{"formula": "Cs8Na16Sb7AsSe32", "sg": "Pna21, No. 33", "xc": "ML-r2SCAN+rVV10 shifted to the HSE06 gap", "direct optical absorption onset E_onset at 1 μm⁻¹ [eV]": 2.2}
{"formula": "CsRb2BN2", "sg": "C2/c, No. 15", "xc": "ML-r2SCAN+rVV10 shifted to the HSE06 gap", "direct optical absorption onset E_onset at 1 μm⁻¹ [eV]": 3.4}
{"formula": "LiNbO2Br2", "sg": "P21/c, No. 14", "xc": "ML-r2SCAN shifted to the HSE06 gap", "direct optical absorption onset E_onset at 1 μm⁻¹ [eV]": 3.5}
{"formula": "francium lutetium selenide FrLuSe2", "sg": "R-3m, No. 166", "xc": "ML-r2SCAN shifted to the HSE06 gap+SOC", "direct optical absorption onset E_onset at 1 μm⁻¹ [eV]": 3.0}
{"formula": "RbKZnPo2", "sg": "I-4m2, No. 119", "xc": "ML-r2SCAN shifted to the HSE06 gap+SOC", "direct optical absorption onset E_onset at 1 μm⁻¹ [eV]": 0.8}
{"formula": "Sr3SiO4S", "sg": "P42, No. 77", "xc": "ML-r2SCAN shifted to the HSE06 gap", "direct optical absorption onset E_onset at 1 μm⁻¹ [eV]": 5.0}
{"formula": "CsPdIO6", "sg": "Pnma, No. 62", "xc": "ML-r2SCAN shifted to the HSE06 gap", "direct optical absorption onset E_onset at 1 μm⁻¹ [eV]": 3.2}
{"formula": "strontium silver fluoride Sr5Ag2F12", "sg": "C2/m, No. 12", "xc": "ML-r2SCAN shifted to the HSE06 gap", "direct optical absorption onset E_onset at 1 μm⁻¹ [eV]": 5.4}
{"formula": "Si10H7At3N2O", "sg": "P-1", "xc": "ML-r2SCAN+rVV10 shifted to the HSE06 gap", "direct optical absorption onset E_onset at 1 μm⁻¹ [eV]": 2.3}
{"formula": "Sr3CaPo4", "sg": "Cmmm, No. 65", "xc": "ML-r2SCAN shifted to the HSE06 gap+SOC", "direct optical absorption onset E_onset at 1 μm⁻¹ [eV]": 2.0}
{"formula": "AsH3SO4F6", "sg": "P-1, No. 2", "xc": "ML-r2SCAN+rVV10 shifted to the HSE06 gap", "direct optical absorption onset E_onset at 1 μm⁻¹ [eV]": 7.6}
{"formula": "NiSO2", "sg": "P1, No. 1", "xc": "ML-r2SCAN+U shifted to the HSE06 gap", "direct optical absorption onset E_onset at 1 μm⁻¹ [eV]": 2.7}
{"formula": "beryllium chloride BeCl2", "sg": "R3m, No. 160", "xc": "ML-r2SCAN+rVV10 shifted to the HSE06 gap", "direct optical absorption onset E_onset at 1 μm⁻¹ [eV]": 7.8}
{"formula": "sodium gold sulfide NaAu31S16", "sg": "R-3m, No. 166", "xc": "ML-r2SCAN+rVV10 shifted to the HSE06 gap", "direct optical absorption onset E_onset at 1 μm⁻¹ [eV]": 2.6}
{"formula": "Sb8H12F4Se", "sg": "P-1, No. 2", "xc": "ML-r2SCAN+rVV10 shifted to the HSE06 gap", "direct optical absorption onset E_onset at 1 μm⁻¹ [eV]": 2.2}
{"formula": "C5H2SnN5", "sg": "Pna21", "xc": "ML-r2SCAN+rVV10 shifted to the HSE06 gap", "direct optical absorption onset E_onset at 1 μm⁻¹ [eV]": 2.5}